{"compound": "cubic Sc", "space_group": "Im-3m, no. 229", "system": "single tin impurity atom", "method": "ML-r²SCAN", "enthalpy of solution from the pure element [eV]": -1.81}
{"compound": "hexagonal Zr", "space_group": "P6/mmm, no. 191", "system": "single antimony impurity atom", "method": "ML-r²SCAN", "enthalpy of solution from the pure element [eV]": -1.50}
{"compound": "face-centered cubic Pt", "system": "single gold impurity atom", "method": "ML-r²SCAN", "enthalpy of solution from the pure element [eV]": 0.22}
{"compound": "hexagonal C", "space_group": "P63/mmc, no. 194", "system": "single gallium impurity atom", "method": "ML-r²SCAN+rVV10", "enthalpy of solution from the pure element [eV]": 6.91}